Task: estimate the ML-r²SCAN+rVV10 result for a hexagonal Ta$_{4}$AlC$_{3}$(0001)/hexagonal Ti$_{2}$AlC(0001) stack (remark: this method failed a lab check).
Answer: work of separation W$_{sep}$ 5.35 J m⁻²

Q: What does ML-r²SCAN+rVV10 with HSE06 band edges give for Y$_{2}$SiO$_{5}$(001) covered by Cr(110)?
A: The barrier height Φ$_{Bn}$ is 2.65 eV.

Q: What does ML-r²SCAN+rVV10 give for orthorhombic Hg$_{4}$S$_{3}$Te [Pmn2$_{1}$, No. 31]?
A: The modulus of rigidity (G) is 12.4 GPa.

Task: estimate the ML-r²SCAN result for Sc2Au5Al [P4/mmm].
Answer: predicted band-gap energy 0.00 eV

Q: What does ML-r²SCAN give for a dilute Mn impurity in hexagonal Zr [P6/mmm, No. 191]?
A: The solution energy relative to the elemental solute is 0.37 eV.

Q: What does ML-r²SCAN+rVV10 give for bilayer VAgP2S6 (remark: this method failed a lab check)?
A: The ideal work of separation is 0.249 J m⁻².

Task: estimate the ML-r²SCAN result for triclinic Cs$_{9}$F$_{26}$MgSb$_{3}$ [P$\bar{1}$, No. 2].
Answer: hole eff. mass 36 m₀

Task: estimate the ML-r²SCAN result for Cs2NaScF6 [Fm-3m].
Answer: ΔH$_{f}$ -3.58 eV/atom

Task: estimate the ML-PBEsol result for the (0001) surface of Sc4AlO3 [P63/mmc].
Answer: E$_{vac}$ − E$_{F}$ 4.05 eV

Task: estimate the ML-r²SCAN result for a (111)-oriented orthorhombic B$_{2}$Mn$_{13}$Ru$_{2}$Si$_{2}$ surface [Cmcm, No. 63].
Answer: E$_{vac}$ − E$_{F}$ 4.09 eV

Q: What does ML-r²SCAN+rVV10 give for the (101) surface of NaAu2F12 [P-1] (from the bulk band edges)?
A: The E$_{vac}$ − E$_{VBM}$ is 9.49 eV.

Q: What does ML-r²SCAN give for a neutral Cu vacancy in Ba2CuC6O6N6 [R-3] (Cu-rich)?
A: The defect formation energy is 3.34 eV.

Q: What does ML-r²SCAN+rVV10 give for Ia-3 Y2O3(110) on F-43m Li2AgSb(110) (remark: this method failed a lab check)?
A: The work of separation W$_{sep}$ is 1.01 J m⁻².

Task: estimate the ML-r²SCAN+U result for BiNiO3 [R-3].
Answer: plasma frequency ω$_{p}$ 0.95 eV

Task: estimate the ML-r²SCAN result for Sc6DyN2S3 [C2/m].
Answer: plasma frequency ω$_{p}$ 2.58 eV

Q: What does ML-r²SCAN+rVV10 give for Sr2TeS [P4/mmm] (at 300 K)?
A: The k$_{L}$ (no isotope scattering) is 5.6 W/m·K.

Task: estimate the ML-r²SCAN result for Cs2RbLaF6 [P21/c].
Answer: predicted band-gap energy 7.03 eV

Q: What does ML-r²SCAN give for the (10-1) surface of Zr2Pd5Pt5 [C2/m]?
A: The surface energy is 1.97 J m⁻².

Q: What does ML-r²SCAN give for the VZr/a-HfO$_{2}$ interface, with 4.5 O/nm² at the interface (remark: a learned potential made the glass; this method failed a lab check)?
A: The effective work function of the metal on the dielectric is 3.55 eV.

Task: estimate the ML-r²SCAN+rVV10 with HSE06 band edges result for P63/mmc BN(0001) on Fm-3m RbI(110).
Answer: barrier height for holes going from BN to RbI -0.79 eV

Q: What does ML-r²SCAN give for orthorhombic GaLa$_{4}$OZn [Cmcm, No. 63]?
A: The predicted band-gap energy is 0.00 eV.

Q: What does ML-r²SCAN give for Mg5Au3NbSn [C2/m]?
A: The predicted band-gap energy is 0.00 eV.

Q: What does ML-r²SCAN give for a-Si$_{0.85}$B$_{0.08}$Ba$_{0.07}$O$_{0.374}$N$_{1.011}$ (remark: a learned potential made the glass)?
A: The static k value is 8.0.

Task: estimate the ML-r²SCAN+rVV10 result for PdSn3O8 [P2].
Answer: bulk modulus K 209 GPa